Neural-network predictions for real and hypothetical materials (not first-principles results)

Compound	Symmetry	System	Functional	Remark	Result
zinc telluride (110) contacted by ZrRh₃	-	-	ML-r2SCAN	-	interface energy per unit area 0.56 J m-2
ZnO₂·8H₂O	No. 13	-	ML-r2SCAN	-	predicted E_gap 4.68 eV
monolayer MoSSe (S side down) in contact with Ti₃C₂Cl₂	-	-	ML-r2SCAN+rVV10 with HSE06 band edges	this method failed a lab check	n-type Schottky barrier 0.31 eV
Au₆Mo₃Cd₃ErLa₆	No. 186	-	ML-r2SCAN	-	ΔHf -0.51 eV/atom
Ru	No. 194	dilute Nb solute	ML-r2SCAN	-	heat of solution with respect to the pure elemental solute -0.55 eV
cubic yttrium dodecaboride (111) on rhombohedral MgPSe₃(0001)	-	-	ML-r2SCAN+rVV10 with HSE06 band edges	this method failed a lab check	n-type Schottky barrier 1.63 eV
OsGe2	C2/m	-	ML-LDA	-	modulus of rigidity (G) 114 GPa
a-Ge₃₃.₄Ti₄.₁O₃₇.₅N₂₅	-	-	an ML model of a learned potential	-	ρ 3.94 g/cc
Y₃Au gate electrode on a-SiO₂	-	-	ML-r2SCAN	a learned potential made the glass	ideal work of separation with unrelaxed surfaces 3.18 J m-2
Cd₂Li₃GeAs	No. 115	-	ML-r2SCAN	-	modulus of rigidity (G) 34.2 GPa
ZnPtCuMg	No. 119	-	ML-r2SCAN	-	predicted E_gap 0.00 eV
GaAsO₄	No. 152	interstitial O (Oᵢ)	ML-HSE06	further charges may be stable	E(0/-1) - E_VBM 3.57 eV
ScSbS	P4/nmm	(110) surface	ML-r2SCAN	-	work function Φ 4.26 eV
SnHfSrBaO₆(110) surface	No. 216	-	ML-r2SCAN	-	surface energy per unit area 1.51 J m-2
gamma-Li₃PS₄	-	-	ML-r2SCAN	-	ion-clamped dielectric constant 3.83
AlSi₃ gate electrode on a-Al₂O₃, with 7 O/nm² at the interface	-	-	ML-r2SCAN	a learned potential made the glass; this method failed a lab check	effective work function 3.95 eV
a-Sc₀.₈Sm₀.₂O₀.₉₁N₀.₃₉ in contact with 4H-SiC	-	-	ML-r2SCAN with hybrid band edges	a learned potential made the glass; this method failed a lab check; 4f levels left out	ΔEc (Sc₀.₈Sm₀.₂O₀.₉₁N₀.₃₉ relative to 4H-SiC) -0.01 eV
junction between Cd₀.₃₁₂₅Mg₀.₆₈₇₅S₀.₉₃₇₅Se₀.₀₆₂₅ and Si₀.₇₅Ge₀.₂₁₈₇₅Sn₀.₀₃₁₂₅, (001) orientation, at the in-plane lattice constant of InP	-	-	ML-HSE06 with spin–orbit coupling	this method failed a lab check	ΔEv (Cd₀.₃₁₂₅Mg₀.₆₈₇₅S₀.₉₃₇₅Se₀.₀₆₂₅ relative to Si₀.₇₅Ge₀.₂₁₈₇₅Sn₀.₀₃₁₂₅) -1.97 eV
Li8AlGa8Ag4Sb3Te24	P1	(01-2) surface	ML-r2SCAN	-	ionisation energy 5.33 eV
monolayer platinum ditelluride in contact with platinum(111)	-	-	ML-r2SCAN+rVV10	-	work of separation without relaxation 1.79 J m-2
junction between Al₀.₁₈₇₅Ga₀.₈₁₂₅As₀.₉₃₇₅Sb₀.₀₆₂₅ and gallium arsenide, (110) orientation, at the in-plane lattice constant of GaAs₀.₈₇₅P₀.₁₂₅	-	-	ML-HSE06 with spin–orbit coupling	this method failed a lab check	ΔEv (Al₀.₁₈₇₅Ga₀.₈₁₂₅As₀.₉₃₇₅Sb₀.₀₆₂₅ relative to GaAs) 0.03 eV
Cs3Pb2CuF9	C2/m	-	ML-r2SCAN	-	ion-clamped dielectric constant 2.86
LiAgMnF6	P-31c	-	ML-r2SCAN+U	-	me* 5.7 m₀
Y₇SeNO₇F₂	No. 2	-	ML-r2SCAN+rVV10	-	hole mass 2.46 m₀